{"compound": "Fm-3m TiN(100) on I-42d AgGaTe2(103)", "method": "ML-r²SCAN+rVV10", "remark": "this method failed a lab check", "work of interfacial separation [J m⁻²]": 0.81}
{"compound": "Ca5N5Np", "space_group": "C2", "method": "ML-r²SCAN", "m_h* [mₑ]": 5.8}
{"compound": "CoAl(110) on Sr-ended SrHfO3(010) (orthorhombic perovskite structure)", "method": "ML-r²SCAN+rVV10 with HSE06 band edges", "φ_Bn [eV]": 2.54}
{"compound": "C2NNb6", "space_group": "P63mc", "method": "ML-r²SCAN", "electron-phonon resistivity at 300 K [uOhm cm]": 58}